monoclinic Sr3GeS2 (space group C2/m) / ML-r2SCAN+rVV10 / shear modulus 28.4 GPa
tetragonal La4Sb3Te (space group I4/mmm) / ML-r²SCAN / shear modulus 33.1 GPa